Calculated results with some random noise added

{"formula": "β-Ga2O3", "case": "zinc at a gallium site beside beryllium on the gallium site", "xc": "approximate HSE06", "-1/-2 thermodynamic level (from VBM) [eV]": 2.18}
{"formula": "wurtzite ZnO", "sg": "P63mc", "case": "silicon atom occupying a zinc site paired with silicon in place of one zinc atom", "xc": "approximate HSE06", "remark": "Si_Zn–Si_Zn(+4) may not be converged; at or just beyond a band edge in HSE06", "transition level above valence band (+4/+2) [eV]": 2.78}
{"formula": "monoclinic ZrO2", "case": "Ga occupying one Zr site adjacent to Ta occupying one Zr site", "xc": "approximate HSE06", "energy of the +1/0 transition above the valence band top [eV]": 0.89}
{"formula": "monoclinic HfO2", "case": "complex of Y replacing a Hf atom and a Cu_i interstitial", "xc": "approximate HSE06", "transition level above valence band (+1/0) [eV]": 2.4}
{"formula": "rutile SnO2", "case": "Zn on Sn's site next to a vacancy of O", "xc": "approximate HSE06", "+2/+1 level relative to the VBM [eV]": 0.53}
{"formula": "zinc-blende ZnTe", "case": "one H atom in an interstitial position with Cl occupying one Te site as its nearest neighbour", "xc": "approximate HSE06", "+2/0 level relative to the VBM [eV]": 0.54}
{"formula": "theta-Al2O3", "case": "F-on-O substitution adjacent to the V_Al defect", "xc": "approximate HSE06", "-1/-2 charge-state transition energy above the VBM [eV]": 1.73}
{"formula": "α-Ge", "case": "C substituting for Ge directly beside one P atom in place of a host Ge atom", "xc": "approximate HSE06", "energy of the 0/-1 transition above the valence band top [eV]": 1.08}
{"formula": "low quartz (SiO2)", "case": "first-neighbour pair formed by P occupying one Si site and F at a site normally held by O", "xc": "approximate HSE06", "remark": "F_O–P_Si(+2) may not be converged", "transition level above valence band (+2/0) [eV]": 3.02}
{"formula": "HfZrO4", "sg": "Pc", "case": "C on O's site next to C on O's site, an ordered alloy", "xc": "approximate HSE06", "remark": "a level of C_O–C_O may be missing", "ε(+2/0) referenced to the valence band edge [eV]": 3.56}
{"formula": "silicon", "case": "extra, interstitial fluorine atom beside a carbon interstitial", "xc": "approximate HSE06", "remark": "at or just beyond a band edge in HSE06", "+2/0 level relative to the VBM [eV]": -0.35}
{"formula": "hexagonal La2O3", "sg": "P-3m1", "case": "N on O's site next to Si on La's site", "xc": "approximate HSE06", "position of the +3/+2 level above the VBM [eV]": 2.26}